Surrogate-model predictions

compound; method; remark; work of separation [J/m²]
monoclinic CuAl(001)/cubic Na2Se(111) stack; surrogate r2SCAN+rVV10; this method failed a lab check: work of separation; 0.76
I4/mmm Ba4Sb2O(001) on F-43m BeTe(110); surrogate r2SCAN+rVV10; -; 0.29
tetragonal Sn(100)/tetragonal CdZnTe2(112) [zincblende (110)] stack; surrogate r2SCAN+rVV10; this method failed a lab check: work of separation; 0.48
Au(001) on Sr-ended SrZrO3(101) (orthorhombic perovskite structure); surrogate r2SCAN+rVV10; this method failed a lab check: a work of adhesion's change between two substrates; 0.92
P31c Si3N4(10-10) on P-43m Cu3VS4(110); surrogate r2SCAN+rVV10; -; 1.53
Ti-terminated PbTiO3(100)/Al(001) interface; surrogate r2SCAN+rVV10; this method failed a lab check: a work of adhesion's change between two substrates; 1.26
fcc Th(111)/rock-salt MgO(100) stack; surrogate r2SCAN+rVV10; this method failed a lab check: work of separation; 0.84
monoclinic Ni3Sn4(20-1)/cubic V3Sn(110) stack; surrogate r2SCAN+rVV10; -; 3.92
orthorhombic CaSO4(001)/orthorhombic P(010) stack; surrogate r2SCAN+rVV10; -; 0.23
P213 CoSi(110) on I4/mcm CuAl2(211); surrogate r2SCAN+rVV10; -; 2.63
P-31m Ta2N(10-10) on P6/mmm LaZn5(0001); surrogate r2SCAN+rVV10; -; 2.97
cubic TbHg(110)/hexagonal CuS(0001) stack; surrogate r2SCAN+rVV10; -; 2.81
orthorhombic antiperovskite Sr3SiO(010)/tetragonal RbAlF4(111) stack; surrogate r2SCAN+rVV10; -; 0.73
cubic Ir(100)/bcc W(111) stack; surrogate r2SCAN+rVV10; -; 6.06
P-3m1 Tm2O2S(0001) on Fd-3m Si(111); surrogate r2SCAN+rVV10; -; 1.84
Pm-3m TiIr3(110) on F-43m GaAs(100); surrogate r2SCAN+rVV10; this method failed a lab check: work of separation; 3.21